Q: What does ML-r²SCAN give for CdS(0001) covered by Gd3Si5?
A: The interface energy is -1.30 J/m².